Learned estimates of DFT results for materials that may not exist.

an ML model of a dielectric-dependent hybrid+SOC run on La0.5Bi0.5InO3/SrSn0.25Ti0.75O3 on KTa0.5Nb0.5O3(001) (remark: this method failed a lab check) finished: E_c(second layer) - E_c(first layer) = -1.06 eV